Machine-learning estimates, not calculations

## 4H-SiC (P63mc), Al(C)-O(i)
ML-predicted HSE06 results
binding energy (positive if they attract) (Fermi level at mid-gap): 1.1 eV

## wurtzite GaN (P63mc), Hf on Ga's site next to a vacancy of Ga
ML-predicted HSE06 results
binding energy (positive if they attract) (Hf_Ga(+1) + v_Ga(0) → Hf_Ga–v_Ga(+1)): 0.41 eV

## monoclinic HfO2 (P21/c), Ag(Hf)-F(O)
surrogate HSE06 results
binding energy (positive if they attract) (between neutral defects): 5.47 eV

## antiferrodistortive TiSrO3, C(Ti)-Ca(Sr)
surrogate HSE06 results
remark: shallow levels aren't counted
transition level above valence band (+1/0): 0.52 eV

## CaF2 (Fm-3m), Zr(Ca)-V(Ca)
ML-HSE06 results
binding energy (positive if they attract) (Zr_Ca(+2) + v_Ca(-1) → Zr_Ca–v_Ca(+1)): 1.16 eV

## ordered Hf0.5Zr0.5O2 (Pc), Mg(Zr)-Si(Hf), an ordered alloy
ML-HSE06 results
binding energy (positive if they attract) (Mg_Zr(-2) + Si_Hf(0) → Mg_Zr–Si_Hf(-2)): 0.47 eV

## zinc-blende CdTe (F-43m), Al on Cd's site next to interstitial Be
ML-estimated HSE06 results
remark: shallow levels aren't counted
transition level above valence band (+3/+1): 1.06 eV

## diamond-cubic Si, As–vacancy pair moving on the Si sublattice, charge state +2
estimated r²SCAN results
migration barrier: 1.54 eV

## hexagonal La2O3 (P-3m1), Be(La)-Lu(La)
estimated HSE06 results
binding energy (positive if they attract) (Fermi level at the conduction band's bottom): 0.04 eV

## rocksalt TiN, Co–vacancy pair moving on the N sublattice
ML-r²SCAN results
migration barrier: 3.72 eV

## ZnGaInO4 (P2/m), Sn(Ga)-Zn(i), an ordered alloy
ML-HSE06 results
binding energy (positive if they attract) (Sn_Ga(+1) + Zn_i(+2) → Sn_Ga–Zn_i(+3)): -0.95 eV

## corundum (Al2O3), Zr(Al)-Be(i)
ML-HSE06 results
binding energy (positive if they attract) (Zr_Al(+1) + Be_i(0) → Zr_Al–Be_i(+1)): 1.44 eV

## beta-Si3N4 (P63/m), Sb(Si)-Ti(Si)
ML-predicted HSE06 results
binding energy (positive if they attract) (Sb_Si(-1) + Ti_Si(-2) → Sb_Si–Ti_Si(-3)): -0.32 eV

## monoclinic ZrO2 (P21/c), W on Zr's site next to interstitial Cl
surrogate HSE06 results
remark: shallow levels aren't counted
transition level above valence band (-2/-3): 5.16 eV

## h-BN, Al(B)-P(B)
surrogate HSE06 results
binding energy (positive if they attract) (Fermi level at the conduction band's bottom): 0.27 eV

## alpha-quartz SiO2 (P3221), I(O)-O(i)
ML-predicted HSE06 results
binding energy (positive if they attract) (I_O(+1) + O_i(+1) → I_O–O_i(+2)): 1.64 eV